Estimates, from a fitted model

# ML-estimated energy gap [eV]; ML-estimated thermal conductivity [W/(m K)]; ML-estimated static dielectric constant
La0.95Y0.05S1.95 is 2.2, 1.47, 19
Fe1 K1 O8 Se2 is 2.4, 2.76, 9
Mg3Al2H6SCl8O8 is 6.8, 1.78, 5.5
Cu2CdGeTe0.5Se3.5 is 1.2, 1.41, 13
ZnCu₂Si₀.₈Ge₀.₂S₄ is 2.7, 2.06, 9
Ag3 O4 Sb1 is 1.4, 1.62, 11
Cd1 Li1 Sb1 (Pnma, #62) is 0.62, 2.66, 20
Al1.63Fe0.37O3 (C2/m) is 3.2, 9.0, 11
La₂Hf₀.₁Zr₁.₉O₇ (Fd-3m, #227) is 4.9, 1.86, 28
K6PS5I is 3.2, 0.71, 6.8
Ba1 H6 S8 Si2 is 4.2, 1.28, 6.7
Y₀.₂Al₀.₈N is 4.5, 5.2, 13
Ag3 Te8 Tm3 Zn2 is 1.1, 0.76, 15
Ag1 Ga1 P2 S6 (P2/c, #13) is 2.5, 1.56, 11
I2 O7 is 3.1, 5.6, 7.6
Cl20 Cs6 Pd1 Zr3 is 2.6, 0.60, 6.6
Al1 Gd1 O4 Si1 is 6.0, 3.25, 12
MnSe₁.₈₂S₀.₁₈ is 1.4, 1.96, 16
As₀.₉Hg₀.₁ is 0.9, 1.59, 23
Sb₀.₃₂Bi₃.₆₈Mg₇Se₁₃ is 1.3, 0.77, 35
F1 O1 Ti1 is 1.5, 3.23, 12
Bi2 S15 Sm8 is 1.6, 0.78, 29
Pr₂SnS₄.₇₅O₀.₂₅ is 1.7, 1.02, 22
Si2Tb2S4Se is 1.9, 1.32, 15